Machine-learning estimates, not calculations

Compound; Functional; Interface separation energy [J m⁻²]
cubic YIr2(111)/orthorhombic PtSi(100); estimated r2SCAN+rVV10; 3.72